ML-DFT (r2SCAN) gives Ba2SrWO6 [C2/m] a transverse sound velocity of 2.32 km s⁻¹. ML-r²SCAN+rVV10 gives Bi₂Rb₃Cl₉ [P3̄m1] a transverse sound velocity of 1.44 km s⁻¹. ML-DFT (r2SCAN) gives V4NbMn [P4/mmm] a transverse sound velocity of 2.74 km s⁻¹. ML-DFT (r2SCAN) gives Y6Sb2P [P-62m] a transverse sound velocity of 2.77 km s⁻¹. ML-DFT (r2SCAN) gives ZnAgSc [I4mm] a transverse sound velocity of 2.36 km s⁻¹. ML-DFT (r2SCAN) gives Zn₈Sc₆Sr₃As [P3m1] a transverse sound velocity of 2.56 km s⁻¹. ML-DFT (r2SCAN) gives CuIn₆Sc₆Se₈ [P1̄] a transverse sound velocity of 2.16 km s⁻¹. ML-DFT (r2SCAN) gives Pt₂Ru [P6₂22] a transverse sound velocity of 2.33 km s⁻¹. ML-DFT (r2SCAN) predicts that Ba₆SiGe₇Ir₇Rh [Cmmm] has a transverse sound velocity of 2.05 km s⁻¹. ML-DFT (r2SCAN) gives Sc2AuIr4Si3 [P-4m2] a transverse sound velocity of 2.07 km s⁻¹. ML-DFT (r2SCAN) predicts that Li15BMo2 [Pm-3m] has a transverse sound velocity of 2.82 km s⁻¹. ML-r²SCAN+rVV10 predicts that C₄H₁₂Mo₂F₄N₂O₄ [C2/c] has a transverse sound velocity of 2.12 km s⁻¹.